Machine-learning estimates, not calculations

We ran surrogate HSE06 on the nearest-neighbour configuration of interstitial N and Al substituting for In in zinc-blende InP and found that its fixed-charge binding energy for Al_In(0) + N_i(+1) → Al_In–N_i(+1) is 0.44 eV.

When the Mg_Si-Mg_Si pair in zircon, ZrSiO4 is calculated with estimated HSE06, the defect-pair binding energy for Mg_Si(-1) + Mg_Si(-1) → Mg_Si–Mg_Si(-2) is 0.78 eV.

When mobile interstitial Ta [0] in zinc-blende ZnTe is calculated with ML-HSE06, the migration barrier is 1.44 eV.

We ran estimated HSE06 on a complex of Y at a site normally held by Si and a single Ga atom replacing Si at nearest-neighbour separation in β-Si3N4 (remark: shallow levels aren't counted) and found that its 0/-1 thermodynamic level (from VBM) is 0.84 eV.

When substitutional chlorine on the sulfur sublattice next to manganese at a molybdenum site in bulk 2H-MoS2 is calculated with ML-HSE06, the association energy for Cl_S(+1) + Mn_Mo(-1) → Cl_S–Mn_Mo(0) is 0.88 eV.

When a complex of a C atom at an interstitial site and interstitial Fe in cuprite Cu2O is calculated with surrogate HSE06, the energy lowering upon pairing, C_i(0) + Fe_i(+1) → C_i–Fe_i(+1) is 1.5 eV.

When the Ca_Ga-Si_Sb complex in zinc-blende GaSb is calculated with ML-estimated HSE06, the binding energy (positive if they attract) (Ca_Ga(-1) + Si_Sb(-1) → Ca_Ga–Si_Sb(-2)) is -0.18 eV.

We ran surrogate r2SCAN on Bi(Si) diffusing via V(Si) [+1] in SiC [F-43m] (3C) and found that its hopping barrier for long-range diffusion is 6.42 eV.

We ran estimated HSE06 on W at a site normally held by Ti paired with one Mn atom in place of a host Ti atom at nearest-neighbour distance in rutile TiO2 [P42/mnm] and found that its binding energy for all-neutral constituents is 1.54 eV.

We ran ML-HSE06 on one Ba atom in place of a host Ga atom and the V_Ga defect side by side in zinc-blende GaAs and found that its Fermi-level-dependent binding energy at mid-gap is 0.87 eV.

We ran estimated HSE06 on the nearest-neighbour pair of the Cl_i defect and an extra Li atom between lattice sites in beta-Ga2O3 and found that its energy lowering upon pairing, Cl_i(-1) + Li_i(+1) → Cl_i–Li_i(0) is 0.9 eV.

When the +3 state of interstitial Cu atoms in rutile SnO2 is calculated with ML-estimated r2SCAN, the migration enthalpy is 0.51 eV.

When a complex of hafnium in place of one silicon atom and strontium at a silicon site in α-quartz SiO2 is calculated with ML-estimated HSE06, the neutral binding energy is 1.16 eV.

When an interstitial Li atom with one Li atom in an interstitial position as its nearest neighbour in monoclinic HfO2 is calculated with estimated HSE06 (remark: shallow levels aren't counted), the (+2/0) level measured from the valence band maximum is 4.99 eV.

When C occupying one Hf site as a nearest neighbour of a single La atom replacing Zr in HfZrO4 [Pc] (an ordered alloy) is calculated with ML-HSE06 (remark: shallow levels aren't counted), the -3/-5 ionization level above the VBM is 5.08 eV.

We ran surrogate HSE06 on the 1NN complex of W occupying one La site with the Y-on-La substitution in rhombohedral LaAlO3 [R-3c] and found that its binding energy (positive if they attract) (W_La(+1) + Y_La(0) → W_La–Y_La(+1)) is 0.08 eV.

When a vacant Ca site beside O on the F site in fluorite CaF2 is calculated with ML-HSE06 (remark: shallow levels aren't counted), the transition level above valence band (0/-1) is 2.49 eV.

When a nearest-neighbor pair of La in place of one Al atom and a Cd atom occupying an Al site in α-Al2O3 is calculated with surrogate HSE06, the binding energy when E_F lies at mid-gap is 0.09 eV.

We ran ML-r2SCAN on molybdenum migration by the interstitial mechanism in BAs [F-43m] (zinc-blende, charge +2) and found that its long-range migration barrier is 2.5 eV.

We ran ML-HSE06 on lithium substituting for aluminum paired with a missing aluminum atom in wurtzite AlN (remark: shallow levels aren't counted) and found that its -4/-5 thermodynamic level (from VBM) is 3.8 eV.

We ran ML-HSE06 on Si substituting for Ga as a nearest neighbour of Nb at a site normally held by Ga in wurtzite GaN and found that its binding energy for Nb_Ga(+2) + Si_Ga(+1) → Nb_Ga–Si_Ga(+3) is -0.84 eV.

We ran ML-HSE06 on the Al_W-Si_W pair in 2H-WS2 [P63/mmc] and found that its binding energy, neutral complex from neutral partners is 0.25 eV.

We ran ML-estimated HSE06 on Ag on the Si site next to a Si_i interstitial in diamond cubic Si [Fd-3m] (remark: shallow levels aren't counted) and found that its distance of the 0/-1 level below the conduction band is 0.1 eV.

We ran surrogate HSE06 on phosphorus replacing a germanium atom paired with a W_Ge substitution in α-quartz GeO2 [P3121] (remark: shallow levels aren't counted) and found that its position of the +3/+2 level above the VBM is 2.12 eV.

We ran ML-predicted HSE06 on one Te atom in place of a host O atom as a nearest neighbour of the Ni_Zr substitutional defect in monoclinic ZrO2 and found that its energy released by the reaction Ni_Zr(-3) + Te_O(0) → Ni_Zr–Te_O(-3) is 1.52 eV.

We ran estimated HSE06 on the nearest-neighbour configuration of Cu at an interstitial site and N occupying one C site in diamond (C) and found that its binding energy for N_C(+1) + Cu_i(+1) → N_C–Cu_i(+2) is -1.05 eV.

We ran ML-predicted r2SCAN on interstitial Pd atoms carrying total charge +4 in Sc2O3 [Ia-3] (bixbyite) and found that its kinetic barrier to long-range diffusion is 2.15 eV.

When the Be_In-Na_i complex in bixbyite In2O3 [Ia-3] is calculated with ML-predicted HSE06, the binding energy (positive if they attract) (Be_In(-1) + Na_i(+1) → Be_In–Na_i(0)) is 0.95 eV.

We ran surrogate r2SCAN on Y_Zn bound to a nearest-neighbour Zn vacancy in charge state -1 in ZnO [P63mc] (wurtzite) and found that its rate-limiting migration barrier is 1.25 eV.

When the 1NN complex of the F interstitial with a single F atom replacing N in cubic BN is calculated with ML-estimated HSE06 (remark: shallow levels aren't counted), the depth of the +1/0 level below the CBM is 1.04 eV.

When P on Ga's site next to Re on Ga's site in In0.5Ga0.5As, with In and Ga in alternate (001) planes (the real alloy is mostly random) is calculated with ML-predicted HSE06, the energy released by the reaction P_Ga(0) + Re_Ga(0) → P_Ga–Re_Ga(0) is 0.28 eV.

We ran estimated HSE06 on the 1NN complex of one S atom in place of a host O atom with B at a site normally held by Zn in InGaZnO4 [P2/m] (an ordered alloy) (remark: shallow levels aren't counted) and found that its transition level below conduction band (+5/+3) is 2.44 eV.